{"compound": "amorphous As70Sr30 oxynitride with 9% N", "method": "ML-r2SCAN meta-GGA", "remark": "a learned potential made the glass", "predicted band gap including tail states [eV]": 2.99}